A fitted model's guesses for known or invented materials (not simulated directly).

| Crystal | Symmetry | Theory | Poisson's ratio |
|---|---|---|---|
| W7AlMn8I3F35 | P-3m1 | ML-r²SCAN+U+rVV10 | 0.328 |
| ZrNaF6 | P-1 | ML-r2SCAN | 0.249 |
| BiGeO4 | C2 | ML-r2SCAN | 0.287 |
| Al4Au4La3 | Immm | ML-r2SCAN | 0.338 |
| Ga4SnSe7 | Pc | ML-r²SCAN+rVV10 | 0.262 |
| Zn2AlScMg4Ca9 | R-3m | ML-r2SCAN | 0.254 |
| Pu2CsTe3 | P6_3/mmc | ML-r2SCAN | 0.257 |
| Ti3MnPd2 | C2/m | ML-r2SCAN | 0.338 |